Calculated results with some random noise added

approximate HSE06 run on zircon, ZrSiO4, Y at a site normally held by Zr in the first coordination shell of the N-on-O substitution finished: complex binding energy with E_F at the host's own trapped electron's level = -0.54 eV
approximate HSE06 run on diamond, As on C's site next to a vacancy of C finished: binding energy in the neutral charge state = 9.64 eV
approximate HSE06 run on 4H-SiC, S on C's site next to interstitial O (remark: S_C–O_i(+2) is lower with its parts further apart) finished: binding energy of the +2 complex = -0.16 eV
approximate HSE06 run on crystalline InGaZnO4, with Ga and Zn ordered in rows, Sn on Ga's site next to W on In's site (remark: Sn_Ga–W_In(+3) can rearrange into a lower defect) finished: binding energy (positive if they attract) (Sn_Ga(+1) + W_In(+2) → Sn_Ga–W_In(+3)) = -0.81 eV
approximate HSE06 run on monoclinic ZrO2 (P21/c), Si_Zr-Ti_Zr pair (remark: some electrons of Si_Zr–Ti_Zr(-2) may be the host's own) finished: energy lowering upon pairing, Si_Zr(-1) + Ti_Zr(-1) → Si_Zr–Ti_Zr(-2) = 0.12 eV
approximate HSE06 run on hafnon (HfSiO4), H_i interstitial beside P in place of one Si atom (remark: the host may rearrange around P_Si–H_i(-6); some electrons of P_Si–H_i(-6) may be the host's own; P_Si–H_i(-6) may not be converged; some electrons of P_Si(-5) may be the host's own; P_Si(-5) may not be converged) finished: binding energy (positive if they attract) (P_Si(-5) + H_i(-1) → P_Si–H_i(-6)) = 0.01 eV
approximate HSE06 run on monoclinic HfO2, Lu on Hf's site next to Mg on Hf's site finished: fixed-charge binding energy for Lu_Hf(-1) + Mg_Hf(-2) → Lu_Hf–Mg_Hf(-3) = -0.33 eV
approximate HSE06 run on hexagonal La2O3 (P-3m1), Y_La-O_i complex finished: charge-conserving binding energy for Y_La(0) + O_i(-2) → Y_La–O_i(-2) = 0.53 eV